compound  symmetry  method  remark  result
NbAl3Ca3Si2O14(10-10) surface  P321, #150  ML-r²SCAN  -  ionization energy 6.79 eV
Ba4Sb2O(001) on Ta2Ni(101)  -  ML-r2SCAN+rVV10  this method failed a lab check  work of separation 1.86 J/m²
W(110) deposited on Hf-terminated SrHfO3(101)  -  ML-r2SCAN+rVV10 with HSE06 band edges  -  electron barrier 2.19 eV
Y5Sc10Fe3S12  I222  ML-r²SCAN  -  plasma frequency 1.43 eV
B3N3H2  Pmmn, #59  ML-r2SCAN+rVV10  -  predicted band gap 4.70 eV
amorphous La52Al24Si24 oxide  -  ML-r²SCAN  a learned potential made the glass  formation energy -3.43 eV/atom
SnY6S5  C2/m, #12  ML-r2SCAN+rVV10  -  predicted band gap 0.00 eV
P4/mmm Ca3BN3(110) on F-43m AlSb(111)A, fit 3  -  ML-r2SCAN+rVV10 with HSE06 band edges  -  valence offset (film less substrate) -0.59 eV